Neural-network predictions for known or invented materials.

Calculations on tetragonal MgCr₄Mn₅ (P4/mmm, No. 123) with ML-DFT-r2SCAN yield a localised surface plasmon Q factor (−ε_1/ε_2) for 633 nm light of 0.03.
With ML-DFT-r2SCAN, we obtain for orthorhombic SrV₃Sb₄Te₄As₆ (Fmmm, No. 69) a localised surface plasmon Q factor (−ε_1/ε_2) for 633 nm light of 0.00.
With ML-DFT-r2SCAN, we obtain for rhombohedral NaTa₂V₄ (R3̄m, No. 166) a localised surface plasmon Q factor (−ε_1/ε_2) for 633 nm light of 0.08.
With ML-DFT-r2SCAN, we obtain for tetragonal Sc₂Ni₂Al (P4/mbm, No. 127) a localised surface plasmon Q factor (−ε_1/ε_2) for 633 nm light of 0.21.
Calculations on trigonal KSc₃Sn₈ (P3m1, No. 156) with ML-DFT-r2SCAN yield a localised surface plasmon Q factor (−ε_1/ε_2) for 633 nm light of 0.18.
Calculations on orthorhombic Pt₂Sb (Pnma, No. 62) with ML-DFT-r2SCAN yield a localised surface plasmon Q factor (−ε_1/ε_2) for 633 nm light of 0.13.
With ML-DFT-r2SCAN, we obtain for orthorhombic YbNi₄BC₄ (Pca2₁, No. 29) a localised surface plasmon Q factor (−ε_1/ε_2) for 633 nm light of 0.02.
With ML-DFT-r2SCAN, we obtain for trigonal Li₂Zn₁₀Ag₃Pt₂Au₃ (P3̄m1, No. 164) a localised surface plasmon Q factor (−ε_1/ε_2) for 633 nm light of 2.10.